Estimates, from a fitted model

ML-estimated characteristic Debye temperature [K]
aluminum silicide (Al0.6Si0.4) 470
intermetallic Lu2Ni 190
Tb0.7Ca0.3MnO3 510
intermetallic SrDy4Co3 170
lanthanum palladium silicide (La3Pd20Si6) 270
Fe2MnSi0.5Al0.5 530
calcium tin silicide (Ca2Sn0.98Si0.02) (#62) 250
BRhPd2 (Fm-3m) 310